Cu₂TiSe₃ in C2/m, monoclinic
functional: ML-evGW0
estimated band-gap energy: 0.72 eV

Ni₇Mn₈Sc₄O₂₁ in C2/m, monoclinic
functional: ML-DFT-HSE06
estimated band-gap energy: 3.15 eV

Y₄FeSc₃O₁₂ in Im3̄m, cubic
functional: ML-DFT-HSE06
estimated band-gap energy: 3.58 eV

Li₆Te₂S in I4/mmm, tetragonal
functional: ML-HSE06+D3
estimated band-gap energy: 3.13 eV

LiInPoSe in I2₁2₁2₁, orthorhombic
functional: ML-DFT-HSE06
estimated band-gap energy: 1.50 eV

Sc2S3 in Pnma
functional: ML-DFT-HSE06
estimated band-gap energy: 1.44 eV

SrVO₂(AsO₄) in P2₁/c, monoclinic
functional: ML-DFT-HSE06
estimated band-gap energy: 4.25 eV

CaMgAlPN₄ in P3₁, trigonal
functional: ML-DFT-HSE06
estimated band-gap energy: 4.61 eV

Mn₆CN₂ in P3̄1m, trigonal
functional: ML-DFT-HSE06
estimated band-gap energy: 0.00 eV

VPRu₂Rh₂O₁₂ in Pm, monoclinic
functional: ML-DFT-HSE06
estimated band-gap energy: 0.61 eV

K2Hg3Ge2O8 in C2
functional: ML-DD-r²SCANH with spin-orbit coupling
estimated band-gap energy: 4.21 eV

C₁₂H₁₇MnN₃ in P1̄, triclinic
functional: ML-DFT-HSE06
estimated band-gap energy: 3.65 eV

Sc2SnBr2 in R-3m
functional: ML-DFT-HSE06
estimated band-gap energy: 0.08 eV

WBeAsO₄ in I4̄, tetragonal
functional: ML-DFT-HSE06
estimated band-gap energy: 1.53 eV

Cs₂BaNpSe₄ in P2/m, monoclinic
functional: ML-DD-r²SCANH with spin-orbit coupling
estimated band-gap energy: 2.16 eV

Zn₃FrO in C2/m, monoclinic
functional: ML-DFT-HSE06
estimated band-gap energy: 0.00 eV

Cs₁₀Tl₂SnSe₁₇ in P2₁/m, monoclinic
functional: ML-evGW0
estimated band-gap energy: 2.70 eV

Na₈Tl₈Sn₇GeO₃₂ in C2, monoclinic
functional: ML-DFT-HSE06
estimated band-gap energy: 2.31 eV

KMg₄Sb₃ in P4/mmm, tetragonal
functional: ML-HSEsol
estimated band-gap energy: 1.22 eV

V₂CrIn₂Ni₂O₁₂ in P1̄, triclinic
functional: ML-DFT-HSE06
estimated band-gap energy: 2.03 eV

Mg₃Be₂Zn₃Te₈ in I4̄2m, tetragonal
functional: ML-HSEsol
estimated band-gap energy: 2.77 eV

MgSnP₁₄ in Pnma, orthorhombic
functional: ML-G0W0 with spin-orbit coupling
estimated band-gap energy: 2.21 eV

Ti5V4SnO21 in C2/c
functional: ML-DFT-HSE06
estimated band-gap energy: 2.12 eV

KPuO2(SbO4) in Pc
functional: ML-DFT-HSE06
estimated band-gap energy: 2.78 eV